Estimates for ideal, clean interfaces

According to surrogate r2SCAN+rVV10, Ag(110)/YbPd(111) has a separation work of 2.4 J m-2.

According to surrogate r2SCAN+rVV10, R-3m PdCoO2(0001) on Fm-3m Co(111) has a separation work of 4.57 J m-2.

According to surrogate r2SCAN+rVV10, Fm-3m TbTe(100) on Im-3m Ra(110) has a separation work of 0.82 J m-2.

According to surrogate r2SCAN+rVV10, Sr(111) on ScB2(10−11) (aluminium diboride structure) (remark: this method has passed no lab check, and failed one on pairs that react) has an ideal work of separation (W_sep) of 1.56 J m-2.

According to surrogate r2SCAN+rVV10, MoN(11-20)/CoPt(001) has a separation work of 4.04 J m-2.

At the surrogate r2SCAN+rVV10 level, VB(010)/SiO₂(100) (P4₁2₁2) (remark: this method failed a lab check: work of separation) shows a separation work of 3.11 J m-2.

According to surrogate r2SCAN+rVV10, VP(10-10)/Al(100) has a separation work of 2.14 J m-2.

According to surrogate r2SCAN+rVV10, Fm-3m CaSe(100) on Fd-3m CoAl2O4(100) has a separation work of 1.51 J m-2.

According to surrogate r2SCAN+rVV10, Ni₃C(01-12)/Ru(10-11) has a separation work of 4.49 J m-2.

According to surrogate r2SCAN+rVV10, AuSn₄(010)/AuZn(110) has a separation work of 1.27 J m-2.

At the surrogate r2SCAN+rVV10 level, Ce(111) in contact with TiAl-terminated Ti₃AlC(111) (remark: this method has passed no lab check, and failed one on pairs that react) shows an ideal work of separation (W_sep) of 2.83 J m-2.

According to surrogate r2SCAN+rVV10, CaAg(111)/ZrH₂(101) has a separation work of 1.32 J m-2.

According to surrogate r2SCAN+rVV10, FeAl₆(001)/Ir(111) has a separation work of 5.15 J m-2.

At the surrogate r2SCAN+rVV10 level, Im-3m Na(110) on I4/mmm SrGa4(103) shows a separation work of 0.93 J m-2.

According to surrogate r2SCAN+rVV10, hexagonal NbN(10-11)/Zr₅Si₃(10-10) has a separation work of 3.53 J m-2.

According to surrogate r2SCAN+rVV10, TmAu(111)/Ga₄GeO₈(20-1) (remark: this method failed a lab check: work of separation) has a separation work of 1.67 J m-2.

At the surrogate r2SCAN+rVV10 level, Li(100)/rhombohedral Al₂O₃(01-12) (remark: this method failed a lab check: work of separation) shows a separation work of 1.31 J m-2.

According to surrogate r2SCAN+rVV10, Cc Ga2Se3(010) on Ama2 Sr2GeSe4(100) has a separation work of 0.9 J m-2.

At the surrogate r2SCAN+rVV10 level, Fm-3m HfC(100) on Immm RbO(013) (remark: this method failed a lab check: work of separation) shows a separation work of 0.27 J m-2.

According to surrogate r2SCAN+rVV10, Cmcm TaB(010) on P63/mmc Zr(0001) has a separation work of 5.07 J m-2.

According to surrogate r2SCAN+rVV10, Cr(111)/Ra(100) has a separation work of 1.41 J m-2.

At the surrogate r2SCAN+rVV10 level, Ta₅B₆(010)/BaAg₅(11-21) shows a separation work of 2.93 J m-2.

According to surrogate r2SCAN+rVV10, Pd₂Ge(10-10)/Ba₂ZnBi₂(011) (remark: this method failed a lab check: work of separation) has a separation work of 1.76 J m-2.

At the surrogate r2SCAN+rVV10 level, Be(0001) in contact with LaInO₃(010) (remark: this method failed a lab check: a work of adhesion's change between two substrates) shows an ideal work of separation (W_sep) of 2.23 J m-2.

At the surrogate r2SCAN+rVV10 level, Ir₂Si(001)/CuGaS₂(101) (remark: this method failed a lab check: work of separation) shows a separation work of 1.72 J m-2.

At the surrogate r2SCAN+rVV10 level, Pnma SrRuO3(010) on P-6m2 WN(10-12) shows a separation work of 5.39 J m-2.

At the surrogate r2SCAN+rVV10 level, NiAl(110) in contact with LiCl(110) (remark: this method failed a lab check: a work of adhesion's change between two substrates) shows an ideal work of separation (W_sep) of 0.36 J m-2.

According to surrogate r2SCAN+rVV10, VH₂(111)/TaAs(101) has a separation work of 2.31 J m-2.

At the surrogate r2SCAN+rVV10 level, Pm-3m NbIr3(110) on C2 Ni5Ge3(110) shows a separation work of 4.32 J m-2.

At the surrogate r2SCAN+rVV10 level, FeAl₆(001)/Cu₂HgSiTe₄(103) (remark: this method failed a lab check: work of separation) shows a separation work of 1.54 J m-2.

At the surrogate r2SCAN+rVV10 level, FeNi₃(110)/PbSe(110) (remark: this method failed a lab check: work of separation) shows a separation work of 1.79 J m-2.

At the surrogate r2SCAN+rVV10 level, Re(10-10)/ZnF₂(110) (remark: this method failed a lab check: work of separation) shows a separation work of 1.19 J m-2.